# Predictions of a model fitted to DFT for known or invented materials

We ran ML-r²SCAN+U on FeAs3O8 in P-1 and found that its G-modulus is 34.5 GPa. When HgRaSe in P4/nmm is calculated with ML-r²SCAN+rVV10, the G-modulus is 13.2 GPa. We ran ML-r2SCAN on Rh2V3Sc7Se7 in R3m and found that its G-modulus is 51 GPa. When Au12NiCu3Zn2Sc6 in Pm is calculated with ML-r2SCAN, the G-modulus is 34.4 GPa. When Be4NiO5 in Cmc21 is calculated with ML-r²SCAN+U, the G-modulus is 125 GPa. We ran ML-r2SCAN on Cu3Ta4PS10 in R3m and found that its G-modulus is 28.4 GPa. When GaAu3La2Si4 in P-4m2 is calculated with ML-r2SCAN, the G-modulus is 40.6 GPa. When NiRhSi in Pnma is calculated with ML-r2SCAN, the G-modulus is 75 GPa.